Machine-learning estimates for known or invented materials:

Crystal	Symmetry	System	Theory	Remark	Result
AlGaN₂(0001̄) contacted by La₃Sn₇	-	-	ML-r²SCAN with HSE06 band edges	this method failed a lab check	Schottky barrier to the conduction band 2.39 eV
interface of β-(Al₀.₇₅In₀.₂₅)₂O₃ with β-Al₁.₂₅In₀.₅Ga₀.₂₅O₃, strained to β-In₀.₂₅Ga₁.₇₅O₃ (2̄01)	-	-	an ML model of a dielectric-dependent hybrid + SOC	this method failed a lab check	band offset VBM(β-Al₁.₅In₀.₅O₃) − VBM(β-Al₁.₂₅In₀.₅Ga₀.₂₅O₃) -0.15 eV
In	R-3m	dilute Mg solute	ML-r²SCAN+rVV10	-	E_sol relative to the pure solute element 0.14 eV
BaO2	Cmce	-	ML-r²SCAN	-	static k value 14.0